According to ML-r²SCAN, Pd3Ir on amorphous Al2O3 (remark: a learned potential made the glass) has an unrelaxed interfacial separation energy per unit area of 1.1 J/m².

At the ML-r²SCAN level, a crystalline V3ZrN4/a-Al2O3 gate stack (remark: a learned potential made the glass) shows an unrelaxed interfacial separation energy per unit area of 1.4 J/m².

According to ML-r²SCAN, a largely disordered Zn3Pt/a-HfO2 gate stack, with 2 interfacial O atoms per nm² (remark: a learned potential made the glass) has an unrelaxed interfacial separation energy per unit area of 2.5 J/m².

According to ML-r²SCAN, a crystalline AlCoC2/a-ZrO2 gate stack (remark: a learned potential made the glass) has an unrelaxed interfacial separation energy per unit area of 2.6 J/m².

At the ML-r²SCAN level, a Zr3Co/a-ZrO2 gate stack (remark: a learned potential made the glass) shows an unrelaxed interfacial separation energy per unit area of 3.9 J/m².

At the ML-r²SCAN level, a crystalline Hf3WC4/a-HfSiO4 gate stack, with 4.5 interfacial O atoms per nm² (remark: a learned potential made the glass) shows an unrelaxed interfacial separation energy per unit area of 2.2 J/m².

At the ML-r²SCAN level, a MoBe/a-ZrO2 gate stack (remark: a learned potential made the glass) shows an unrelaxed interfacial separation energy per unit area of 3.1 J/m².

According to ML-r²SCAN, a crystalline Ru3Al/a-ZrO2 gate stack (remark: a learned potential made the glass) has an unrelaxed interfacial separation energy per unit area of 2.0 J/m².

According to ML-r²SCAN, crystalline Ni3W on amorphous HfO2 with 7 O/nm² between them (remark: a learned potential made the glass) has an unrelaxed interfacial separation energy per unit area of 2.7 J/m².

According to ML-r²SCAN, a crystalline NbReN2/a-Al2O3 gate stack, with 4.5 interfacial O atoms per nm² (remark: a learned potential made the glass) has an unrelaxed interfacial separation energy per unit area of 3.5 J/m².

According to ML-r²SCAN, an Al3Ga/a-Al2O3 gate stack (remark: a learned potential made the glass) has an unrelaxed interfacial separation energy per unit area of 1.6 J/m².

At the ML-r²SCAN level, a ZrIr/a-SiO2 gate stack (remark: a learned potential made the glass) shows an unrelaxed interfacial separation energy per unit area of 2.2 J/m².

According to ML-r²SCAN, a crystalline AlGa/a-Al2O3 gate stack (remark: a learned potential made the glass) has an unrelaxed interfacial separation energy per unit area of 1.4 J/m².

At the ML-r²SCAN level, a Cu3Ag/a-Al2O3 gate stack, with 2 interfacial O atoms per nm² (remark: a learned potential made the glass) shows an unrelaxed interfacial separation energy per unit area of 1.7 J/m².

At the ML-r²SCAN level, a MoRh/a-HfSiO4 gate stack (remark: a learned potential made the glass) shows an unrelaxed interfacial separation energy per unit area of 1.3 J/m².

At the ML-r²SCAN level, a crystalline Ni3Ag/a-ZrO2 gate stack (remark: a learned potential made the glass) shows an unrelaxed interfacial separation energy per unit area of 1.1 J/m².

According to ML-r²SCAN, a crystalline NbScN2/a-ZrO2 gate stack (remark: a learned potential made the glass) has an unrelaxed interfacial separation energy per unit area of 2.2 J/m².

At the ML-r²SCAN level, a Pt3Mo/a-ZrO2 gate stack (remark: a learned potential made the glass) shows an unrelaxed interfacial separation energy per unit area of 2.1 J/m².

According to ML-r²SCAN, a Ni3Mo/a-ZrO2 gate stack, with 4.5 interfacial O atoms per nm² (remark: a learned potential made the glass) has an unrelaxed interfacial separation energy per unit area of 2.9 J/m².

According to ML-r²SCAN, Cr3Zn on amorphous HfO2 (remark: a learned potential made the glass) has an unrelaxed interfacial separation energy per unit area of 1.9 J/m².

At the ML-r²SCAN level, a largely disordered Sc3Ir/a-Al2O3 gate stack (remark: a learned potential made the glass) shows an unrelaxed interfacial separation energy per unit area of 4.3 J/m².

At the ML-r²SCAN level, a crystalline Ti/a-ZrO2 gate stack, with 7 interfacial O atoms per nm² (remark: a learned potential made the glass) shows an unrelaxed interfacial separation energy per unit area of 4.1 J/m².

According to ML-r²SCAN, a NiAu/a-HfO2 gate stack (remark: a learned potential made the glass) has an unrelaxed interfacial separation energy per unit area of 1.0 J/m².

According to ML-r²SCAN, a largely disordered TiZr/a-HfO2 gate stack (remark: a learned potential made the glass) has an unrelaxed interfacial separation energy per unit area of 4.3 J/m².

At the ML-r²SCAN level, a GaSi3/a-HfO2 gate stack (remark: a learned potential made the glass) shows an unrelaxed interfacial separation energy per unit area of 1.9 J/m².

At the ML-r²SCAN level, an AlPb/a-HfO2 gate stack (remark: a learned potential made the glass) shows an unrelaxed interfacial separation energy per unit area of 1.1 J/m².

At the ML-r²SCAN level, an AuCa/a-HfSiO4 gate stack (remark: a learned potential made the glass) shows an unrelaxed interfacial separation energy per unit area of 1.9 J/m².

At the ML-r²SCAN level, a LaRh/a-HfSiO4 gate stack (remark: a learned potential made the glass) shows an unrelaxed interfacial separation energy per unit area of 2.0 J/m².

At the ML-r²SCAN level, a Ba3Hf/a-ZrO2 gate stack (remark: a learned potential made the glass) shows an unrelaxed interfacial separation energy per unit area of 3.1 J/m².

According to ML-r²SCAN, a PtPd/a-SiO2 gate stack (remark: a learned potential made the glass) has an unrelaxed interfacial separation energy per unit area of 0.4 J/m².

At the ML-r²SCAN level, a crystalline MoWC2/a-ZrO2 gate stack (remark: a learned potential made the glass) shows an unrelaxed interfacial separation energy per unit area of 1.5 J/m².

According to ML-r²SCAN, a W3Re/a-ZrO2 gate stack (remark: a learned potential made the glass) has an unrelaxed interfacial separation energy per unit area of 3.2 J/m².